Machine-learning estimates, not calculations

Compound  Symmetry  Case  Functional  Remark  Result
InGaZnO4 (indium gallium zinc oxide)  P2/m  (V_O + Mn_Zn) complex, an ordered alloy  ML-hybrid DFT (HSE06)  shallow levels aren't counted  (3+/2+) defect level above the top of the valence band 0.55 eV
MgO (magnesium oxide)  -  (F_i + Te_O) complex  estimated hybrid DFT (HSE06)  shallow levels aren't counted  (3+/2+) defect level above the top of the valence band 0.93 eV
monoclinic ZrO2  P2_1/c  (W_Zr + Hf_Zr) complex  ML-estimated hybrid DFT (HSE06)  shallow levels aren't counted  (2+/+) defect level above the top of the valence band 2.94 eV
wurtzite BeO  P6_3mc  (Li_i + Cu_i) complex  ML-predicted hybrid DFT (HSE06)  shallow levels aren't counted  (3+/2+) defect level above the top of the valence band 2.22 eV
baddeleyite-type HfO2  -  (Co_i + Ti_Hf) complex  ML-hybrid DFT (HSE06)  shallow levels aren't counted  (0/−) defect level above the top of the valence band 4.31 eV
4H-SiC  -  (Ta_Si + Sc_Si) complex  ML-hybrid DFT (HSE06)  shallow levels aren't counted  (+/0) defect level above the top of the valence band 0.04 eV
hexagonal La2O3  -  (Cr_i + I_O) complex  ML-hybrid DFT (HSE06)  shallow levels aren't counted  (2−/3−) defect level above the top of the valence band 5.23 eV
ordered Hf0.5Zr0.5O2  Pc  (F_i + Na_Hf) complex, an ordered alloy  ML-estimated hybrid DFT (HSE06)  shallow levels aren't counted  (−/2−) defect level above the top of the valence band 1.37 eV
GaN (gallium nitride)  -  (F_i + Ag_Ga) complex  estimated hybrid DFT (HSE06)  shallow levels aren't counted  (2−/3−) defect level above the top of the valence band 2.34 eV
diamond cubic Si  Fd-3m  Ag on Si's site next to Au on Si's site  surrogate hybrid DFT (HSE06)  shallow levels aren't counted  (−/2−) defect level above the top of the valence band 1.05 eV
hexagonal BN  -  (La_B + F_N) complex  surrogate hybrid DFT (HSE06)  shallow levels aren't counted  (−/2−) defect level above the top of the valence band 5.24 eV